Estimated by a model fitted to DFT

1. Si, Au–vacancy pair moving on the Si sublattice, +1 charge state: ML-r2SCAN migration barrier 1.13 eV